Estimated by a model fitted to DFT

bulk 2H-WSe2, interstitial B atoms in charge state -1 by surrogate r2SCAN → migration barrier 1.22 eV
monoclinic HfO2, interstitial Co next to interstitial Cu by surrogate HSE06 → energy gain upon Co_i(+1) + Cu_i(+1) → Co_i–Cu_i(+2) 0.16 eV
hexagonal La2O3, I-on-O substitution directly beside interstitial Na by ML-predicted HSE06 → charge-conserving binding energy for I_O(+1) + Na_i(+1) → I_O–Na_i(+2) 0.09 eV
monoclinic ZrO2, nearest-neighbour configuration of the Cl-on-O substitution and C at an interstitial site by ML-HSE06 (remark: shallow levels aren't counted) → thermodynamic charge transition level (-1/-2) from the valence band 5.07 eV
Y2O3, +1 state of mobile interstitial F, bixbyite by ML-predicted HSE06 → hopping barrier for long-range diffusion 2.45 eV
Si-I, chlorine atom at an interstitial site beside substitutional indium on the silicon sublattice by ML-HSE06 → E_B (neutral) 1.66 eV
2H-AlN, Mn_Al-C_i complex by estimated HSE06 → energy gain upon Mn_Al(-1) + C_i(-2) → Mn_Al–C_i(-3) -0.54 eV
cubic BN, Pd on interstitial sites, q = +1 by ML-estimated r2SCAN → migration barrier 0.99 eV
alpha-quartz SiO2, Ga on the O sublattice directly beside one H atom in an interstitial position by ML-predicted HSE06 → binding energy (attraction positive) for Ga_O(+1) + H_i(+1) → Ga_O–H_i(+2) 0.2 eV
β-Ga2O3, Sn substituting for Ga adjacent to an interstitial Co atom by surrogate HSE06 → binding energy for E_F pinned at the host's own trapped hole's level -1 eV
Hf0.5Zr0.5O2 in hafnia's polar orthorhombic form, with Hf and Zr in alternate (001) planes, one Cu atom in an interstitial position with La substituting for Hf as its nearest neighbour by ML-predicted HSE06 → binding energy (positive if they attract) (Fermi level at the host's own trapped hole's level) -0.04 eV
GeO2 [P3121], diffusing As interstitials in the +1 charge state, α-quartz by ML-predicted r2SCAN → migration barrier 0.9 eV